Calculated results with some random noise added

compound & space group & system & method & remark & result \\
\hline
Si & - & F–Bi defect pair (F$_{\mathrm{i}}$–Bi$_{\mathrm{Si}}$) & approximate HSE06 & - & pair binding energy (energy cost of separating the pair) for Bi$_{\mathrm{Si}}^{+}$ + F$_{\mathrm{i}}^{+}$ → (Bi$_{\mathrm{Si}}$-F$_{\mathrm{i}}$)$^{2+}$ -0.25 eV \\
4H-SiC & - & Mg–Mg defect pair (Mg$_{\mathrm{Si}}$–Mg$_{\mathrm{Si}}$) & approximate HSE06 & Mg_Si–Mg_Si can rearrange into a lower defect & (2−/3−) thermodynamic transition level above the valence band edge 1.37 eV \\
C & Fd-3m & Al on C's site next to interstitial C & approximate HSE06 & - & (0/−) thermodynamic transition level above the valence band edge 2.12 eV \\
low quartz (SiO$_{2}$) & - & N–Hf defect pair (N$_{\mathrm{O}}$–Hf$_{\mathrm{Si}}$) & approximate HSE06 & - & pair binding energy (energy cost of separating the pair) for Hf$_{\mathrm{Si}}^{0}$ + N$_{\mathrm{O}}^{-}$ → (Hf$_{\mathrm{Si}}$-N$_{\mathrm{O}}$)$^{-}$ -0.4 eV \\
orthorhombic YF$_{3}$ & Pnma, No. 62 & interstitial P diffusion, singly negative & approximate r2SCAN & - & E$_{mig}$ along [0 1 0] 1.02 eV \\
monoclinic HfO$_{2}$ & - & Ti–N defect pair (Ti$_{\mathrm{Hf}}$–N$_{\mathrm{O}}$) & approximate HSE06 & - & pair binding energy (energy cost of separating the pair) for N$_{\mathrm{O}}^{2+}$ + Ti$_{\mathrm{Hf}}^{0}$ → (N$_{\mathrm{O}}$-Ti$_{\mathrm{Hf}}$)$^{2+}$ 0.93 eV \\
monoclinic ZrO2 & P21/c & C on O's site next to C on O's site & approximate HSE06 & a level of C_O–C_O may be missing & pair binding energy (energy cost of separating the pair) for C$_{\mathrm{O}}^{+}$ + C$_{\mathrm{O}}^{3+}$ → (C$_{\mathrm{O}}$-C$_{\mathrm{O}}$)$^{4+}$ 4.77 eV \\
bixbyite In$_{2}$O$_{3}$ & Ia$\bar{3}$, No. 206 & vacancy–Sn defect pair (V$_{\mathrm{O}}$–Sn$_{\mathrm{In}}$) & approximate HSE06 & - & pair binding energy (energy cost of separating the pair) for Sn$_{\mathrm{In}}^{+}$ + V$_{\mathrm{O}}^{+}$ + e⁻ → (Sn$_{\mathrm{In}}$-V$_{\mathrm{O}}$)$^{+}$ -0.32 eV \\
Ge & - & interstitial In diffusion, singly positive & approximate r2SCAN & - & E$_{m}$ (3D) 0.99 eV \\
zircon-type HfSiO$_{4}$ & I4$_{1}$/amd, No. 141 & interstitial La diffusion, triply positive & approximate r2SCAN & - & E$_{mig}$ along [0 0 1] 2.04 eV \\
wurtzite AlN & P63mc & Ge on Al's site next to a vacancy of N & approximate HSE06 & - & (0/2−) thermodynamic transition level above the valence band edge 4.94 eV \\
LaAlO3 & R-3c & Co migration by the interstitial mechanism, rhombohedral, charge +1 & approximate r2SCAN & At the highest saddle the closed shell isn't the lowest electronic state; If the spin changes on the way, to 2 unpaired electrons, the barrier in r2SCAN could be as low as 1.99 eV; If the spin changes on the way, to 2 unpaired electrons, the barrier in HSE06 could be as low as 1.74 eV & E$_{mig}$ along [1 2 $\bar{1}$] 3.21 eV \\
zircon-type ZrSiO$_{4}$ & - & vacancy–N defect pair (V$_{\mathrm{O}}$–N$_{\mathrm{O}}$) & approximate HSE06 & N_O–v_O(+4) may not be converged & pair binding energy (energy cost of separating the pair) for N$_{\mathrm{O}}^{2+}$ + V$_{\mathrm{O}}^{2+}$ → (N$_{\mathrm{O}}$-V$_{\mathrm{O}}$)$^{4+}$ -0.56 eV \\
theta-Al$_{2}$O$_{3}$ & - & N–F defect pair (N$_{\mathrm{O}}$–F$_{\mathrm{O}}$) & approximate HSE06 & - & pair binding energy (energy cost of separating the pair) for F$_{\mathrm{O}}^{+}$ + N$_{\mathrm{O}}^{0}$ → (F$_{\mathrm{O}}$-N$_{\mathrm{O}}$)$^{+}$ 0.19 eV \\
wurtzite GaN & P63mc & Ge on Ga's site next to interstitial N & approximate HSE06 & - & (2+/+) thermodynamic transition level above the valence band edge 1.02 eV \\
HfZrO$_{4}$ & Pc, No. 7 & H–vacancy defect pair (H$_{\mathrm{i}}$–V$_{\mathrm{O}}$), an ordered alloy & approximate HSE06 & - & (−/2−) thermodynamic transition level above the valence band edge 4.64 eV \\
zinc-blende BAs & F$\bar{4}$3m, No. 216 & interstitial Ga diffusion, singly positive & approximate r2SCAN & r2SCAN's barrier changed by -0.38 eV from the smaller supercell to the larger, so it may not be converged in the cell's size; In r2SCAN a form with the displaced host atom further from the guest, or the host further rearranged, lies up to 0.8 eV below the lowest compact form; The lowest form's or the saddle's largest moves, in the smaller cell and then in HSE06, add up to over 0.8 Å, so HSE06's value is less sure & E$_{m}$ (3D) 0.58 eV \\
2H-WS2 & P63/mmc & N on S's site next to a vacancy of S & approximate HSE06 & - & pair binding energy (energy cost of separating the pair) for N$_{\mathrm{S}}^{0}$ + V$_{\mathrm{S}}^{0}$ → (N$_{\mathrm{S}}$-V$_{\mathrm{S}}$)$^{0}$ 0.21 eV \\
wurtzite ZnO & P63mc & Ag on Zn's site next to Ga on Zn's site & approximate HSE06 & - & pair binding energy (energy cost of separating the pair) for Ag$_{\mathrm{Zn}}^{0}$ + Ga$_{\mathrm{Zn}}^{+}$ → (Ag$_{\mathrm{Zn}}$-Ga$_{\mathrm{Zn}}$)$^{+}$ 0.45 eV \\
β-Ga$_{2}$O$_{3}$ & C2/m, No. 12 & vacancy–Be defect pair (V$_{\mathrm{Ga}}$–Be$_{\mathrm{Ga}}$) & approximate HSE06 & Be_Ga–v_Ga(-4) may not be converged; Be_Ga–v_Ga can rearrange into a lower defect & (3−/4−) thermodynamic transition level above the valence band edge 2.74 eV \\
GaAs & - & vacancy–In defect pair (V$_{\mathrm{Ga}}$–In$_{\mathrm{Ga}}$) & approximate HSE06 & In_Ga–v_Ga can rearrange into a lower defect & (2−/3−) thermodynamic transition level above the valence band edge 0.59 eV \\
ZnSe & F-43m & Be migration by the vacancy mechanism, zinc-blende, on Zn's site, paired with a vacancy of Zn, charge -2 & approximate r2SCAN & - & E$_{m}$ (3D) 2.2 eV \\
rutile SnO$_{2}$ & P4$_{2}$/mnm, No. 136 & O-vacancy-assisted migration of O-site S, doubly positive & approximate r2SCAN & - & E$_{mig}$ along [0 0 1] 2.61 eV \\
MgO & - & oxygen–magnesium divacancy (V$_{\mathrm{O}}$–V$_{\mathrm{Mg}}$) & approximate HSE06 & - & pair binding energy (energy cost of separating the pair) for Fermi level at the valence band maximum 0.94 eV \\
Ir & - & interstitial B diffusion & approximate r2SCAN & - & E$_{m}$ (3D) 1.93 eV \\
rhombohedral LiTaO$_{3}$ & R3c, No. 161 & interstitial Cl diffusion, singly positive & approximate HSE06 & - & E$_{m}$ (3D) 0.43 eV \\
rutile GeO$_{2}$ & - & As–As defect pair (As$_{\mathrm{Ge}}$–As$_{\mathrm{Ge}}$) & approximate HSE06 & - & pair binding energy (energy cost of separating the pair) for As$_{\mathrm{Ge}}^{+}$ + As$_{\mathrm{Ge}}^{+}$ → (As$_{\mathrm{Ge}}$-As$_{\mathrm{Ge}}$)$^{2+}$ -0.15 eV \\
zinc-blende SiGe & - & vacancy–As defect pair (V$_{\mathrm{Si}}$–As$_{\mathrm{Si}}$), an ordered alloy & approximate HSE06 & As_Si–v_Si(+1) can rearrange into a lower defect; As_Si–v_Si(0) can rearrange into a lower defect & (+/0) thermodynamic transition level above the valence band edge 0.26 eV \\
InGaZnO$_{4}$ & P2/m, No. 10 & vacancy–W defect pair (V$_{\mathrm{Ga}}$–W$_{\mathrm{In}}$), an ordered alloy & approximate HSE06 & W_In–v_Ga(0) can rearrange into a lower defect; W_In–v_Ga can rearrange into a lower defect; the host may rearrange around v_Ga(0); v_Ga can rearrange into a lower defect & pair binding energy (energy cost of separating the pair) for neutral pair from neutral constituents 6.12 eV \\
zinc-blende InP & F-43m & Cd on In's site next to a vacancy of In & approximate HSE06 & Cd_In–v_In(0) can rearrange into a lower defect; the host may rearrange around Cd_In–v_In(0); Cd_In–v_In can rearrange into a lower defect; v_In(0) can rearrange into a lower defect; the host may rearrange around v_In(0); v_In can rearrange into a lower defect & pair binding energy (energy cost of separating the pair) for neutral pair from neutral constituents 1.72 eV \\
C-type Y$_{2}$O$_{3}$ & - & H–Ge defect pair (H$_{\mathrm{i}}$–Ge$_{\mathrm{Y}}$) & approximate HSE06 & some electrons of Ge_Y–H_i(-4) may be the host's own & (2−/4−) thermodynamic transition level above the valence band edge 5.31 eV \\
sinoite (Si$_{2}$N$_{2}$O) & - & O–Al defect pair (O$_{\mathrm{N}}$–Al$_{\mathrm{Si}}$) & approximate HSE06 & - & (+/0) thermodynamic transition level above the valence band edge 0.39 eV \\